Approximate values from a learned model for possibly hypothetical materials.

Crystal & Theory & Remark & Work of separation [J/m²] \\
\hline
bilayer LuCI & ML-r2SCAN+rVV10 & this method failed a lab check & 0.266 \\
bilayer La2GeI2 (group 166) & ML-r2SCAN+rVV10 & this method failed a lab check & 0.197 \\
stack of two MnBi$_{2}$Te$_{4}$ monolayers & ML-r2SCAN+rVV10 & this method failed a lab check & 0.301 \\
bilayer CoC4N2H8O4 & ML-r2SCAN+rVV10 & this method failed a lab check & 0.487 \\
bilayer Zr2PTe2 & ML-r2SCAN+rVV10 & this method failed a lab check & 0.361 \\
bilayer Ga2Te5 & ML-r2SCAN+rVV10 & this method failed a lab check & 0.280 \\
stack of two RuIrTe$_{2}$ monolayers & ML-r2SCAN+rVV10 & this method failed a lab check & 0.586 \\
stack of two Ta$_{2}$LiSe$_{4}$ monolayers & ML-r2SCAN+rVV10 & this method failed a lab check & 0.378 \\
stack of two Ni$_{3}$WS$_{8}$ monolayers & ML-r2SCAN+rVV10 & this method failed a lab check & 0.333 \\
stack of two AgIO$_{3}$ monolayers & ML-r2SCAN+rVV10 & this method failed a lab check & 0.739 \\
stack of two AgBiP$_{2}$Se$_{6}$ monolayers & ML-r2SCAN+rVV10 & this method failed a lab check & 0.262 \\
stack of two SnTe$_{2}$ monolayers & ML-r2SCAN+rVV10 & this method failed a lab check & 0.323 \\
stack of two NiBr$_{2}$ monolayers & ML-r2SCAN+rVV10 & this method failed a lab check & 0.220 \\
stack of two Nb$_{2}$NS$_{2}$ monolayers & ML-r2SCAN+rVV10 & this method failed a lab check & 0.369 \\
stack of two AsTe$_{3}$ monolayers & ML-r2SCAN+rVV10 & this method failed a lab check & 0.388 \\
stack of two ZrTeS monolayers & ML-r2SCAN+rVV10 & this method failed a lab check & 0.283 \\
stack of two Cu$_{2}$WS$_{4}$ monolayers & ML-r2SCAN+rVV10 & this method failed a lab check & 0.274 \\
stack of two FeCl$_{3}$ monolayers & ML-r2SCAN+rVV10 & this method failed a lab check & 0.192 \\
stack of two TiS monolayers & ML-r2SCAN+rVV10 & this method failed a lab check & 0.458 \\
bilayer Sr3Cu2O4Br2 & ML-r2SCAN+rVV10 & this method failed a lab check & 0.317 \\
stack of two SnBiS monolayers & ML-r2SCAN+rVV10 & this method failed a lab check & 0.369 \\
stack of two PbBi$_{2}$S$_{4}$ monolayers & ML-r2SCAN+rVV10 & this method failed a lab check & 0.280 \\
stack of two Sr$_{3}$Ge$_{2}$O$_{5}$(OH)$_{4}$ monolayers & ML-r2SCAN+rVV10 & this method failed a lab check & 0.418 \\
stack of two VGa$_{4}$O$_{4}$F(H$_{2}$O)$_{2}$ monolayers & ML-r2SCAN+rVV10 & this method failed a lab check & 0.574 \\
bilayer CrCuP2Se6 & ML-r2SCAN+rVV10 & this method failed a lab check & 0.274 \\
stack of two Cu$_{2}$Br(OH)$_{3}$ monolayers & ML-r2SCAN+rVV10 & this method failed a lab check & 0.668 \\
stack of two MnBr$_{2}$ monolayers & ML-r2SCAN+rVV10 & this method failed a lab check & 0.195 \\
stack of two GeTe monolayers & ML-r2SCAN+rVV10 & this method failed a lab check & 0.343 \\
bilayer LuOBr & ML-r2SCAN+rVV10 & this method failed a lab check & 0.272 \\
stack of two IrOBr$_{2}$ monolayers & ML-r2SCAN+rVV10 & this method failed a lab check & 0.279 \\
stack of two NiPS$_{3}$ monolayers & ML-r2SCAN+rVV10 & this method failed a lab check & 0.276 \\
bilayer Bi2Se2Te & ML-r2SCAN+rVV10 & this method failed a lab check & 0.292 \\